# Learned estimates of DFT results (not calculations)

At the ML-HSE06 hybrid DFT level, NaTaBr6 (space group R-3, No. 148) shows an estimated band gap of 2.8 eV.

According to ML-HSE06 hybrid DFT, BaBi2O4 (space group Fd-3m, No. 227) has an electronic permittivity of 4.3.